Surrogate-model predictions

At the surrogate r2SCAN+rVV10 level, AlP(111)A (F-43m) with an AlAs(111)B (F-43m) overlayer shows a work of separation of 2.9 J m⁻².
At the surrogate r2SCAN+rVV10 level, CdTe(100) (F-43m) with a Na<sub>2</sub>PtO<sub>2</sub>(010) (Immm) overlayer shows a work of separation of 0.7 J m⁻².
According to surrogate r2SCAN+rVV10, P-3m1 CaZn2P2(0001) on R-3m Ba3Nb2O8(0001) has a work of separation of 0.5 J m⁻².
According to surrogate r2SCAN+rVV10, Bi<sub>2</sub>Se<sub>3</sub>(0001) (R-3m) with a RbYS<sub>2</sub>(0001) (R-3m) overlayer has a work of separation of 0.3 J m⁻².
According to surrogate r2SCAN+rVV10, TaTe<sub>4</sub>(100) (P4/mcc) with a Nb<sub>4</sub>N<sub>5</sub>(100) (I4/m) overlayer has a work of separation of 0.9 J m⁻².
According to surrogate r2SCAN+rVV10, AlInN<sub>2</sub>(100) (Pmc2<sub>1</sub>) [wurtzite (11-20)] with a Sc<sub>2</sub>Se<sub>3</sub>(001) (Fddd) overlayer has a work of separation of 0.9 J m⁻².
According to surrogate r2SCAN+rVV10, Cd(0001) on BaO-ended BaZrO3(001) (cubic perovskite structure) (remark: this method failed a lab check: a work of adhesion's change between two substrates) has a work of separation of 0.6 J m⁻².
At the surrogate r2SCAN+rVV10 level, NaCl(110) (Fm-3m) with a TaNi<sub>2</sub>(001) (I4/mmm) overlayer (remark: this method failed a lab check: work of separation) shows a work of separation of 0.7 J m⁻².
At the surrogate r2SCAN+rVV10 level, ZrTe(11-20) (P-6m2) with a RhSi(100) (P2<sub>1</sub>3) overlayer shows a work of separation of 1.9 J m⁻².
According to surrogate r2SCAN+rVV10, Lu<sub>2</sub>SiO<sub>5</sub>(20-1) (C2/c) with a Zr<sub>2</sub>Ni(101) (I4/mcm) overlayer (remark: this method failed a lab check: work of separation) has a work of separation of 1.8 J m⁻².
According to surrogate r2SCAN+rVV10, La<sub>2</sub>O<sub>3</sub>(110) (Ia-3) with a GaP(110) (F-43m) overlayer has a work of separation of 1.5 J m⁻².
According to surrogate r2SCAN+rVV10, Fd-3m LaMg2(111) on I-4 Ni3P(110) has a work of separation of 2.7 J m⁻².
According to surrogate r2SCAN+rVV10, Ni<sub>3</sub>Si(111) (Pm-3m) with a Zr<sub>3</sub>O(0001) (R-3c) overlayer has a work of separation of 4.6 J m⁻².
At the surrogate r2SCAN+rVV10 level, Cu(110) (Fm-3m) with a Ti<sub>5</sub>Si<sub>3</sub>(10-10) (P6<sub>3</sub>/mcm) overlayer shows a work of separation of 3.7 J m⁻².
At the surrogate r2SCAN+rVV10 level, Pm-3m RuAl(100) on Fm-3m Ir(110) shows a work of separation of 5.3 J m⁻².
According to surrogate r2SCAN+rVV10, PdSb<sub>2</sub>(100) (Pa-3) with a VB(010) (Cmcm) overlayer has a work of separation of 3 J m⁻².
According to surrogate r2SCAN+rVV10, SnTe(100) (Fm-3m) with an YH<sub>2</sub>(111) (Fm-3m) overlayer (remark: this method failed a lab check: work of separation) has a work of separation of 1.3 J m⁻².
At the surrogate r2SCAN+rVV10 level, Ni(111) on LaAlO3(11−20) (rhombohedral perovskite structure) (remark: this method failed a lab check: a work of adhesion's change between two substrates) shows a work of separation of 1.4 J m⁻².
According to surrogate r2SCAN+rVV10, Sr<sub>3</sub>Sn<sub>2</sub>O<sub>7</sub>(100) (Cmcm) with a ZnSnAs<sub>2</sub>(100) (I-42d) overlayer has a work of separation of 0.9 J m⁻².
At the surrogate r2SCAN+rVV10 level, Cmcm HfGe2(010) on Fd-3m YRh2(100) shows a work of separation of 3.6 J m⁻².
At the surrogate r2SCAN+rVV10 level, Mg<sub>2</sub>Ge(111) (Fm-3m) with a W(100) (Im-3m) overlayer (remark: this method failed a lab check: work of separation) shows a work of separation of 2.5 J m⁻².
According to surrogate r2SCAN+rVV10, ZrIr<sub>3</sub>(111) (Pm-3m) with a La(111) (Fm-3m) overlayer has a work of separation of 3.7 J m⁻².
According to surrogate r2SCAN+rVV10, AgGaSe<sub>2</sub>(101) (I-42d) with a LaRu<sub>2</sub>(100) (Fd-3m) overlayer (remark: this method failed a lab check: work of separation) has a work of separation of 2.3 J m⁻².
At the surrogate r2SCAN+rVV10 level, Pm-3m TmAu(111) on R-3m Y2C(10-14) shows a work of separation of 2 J m⁻².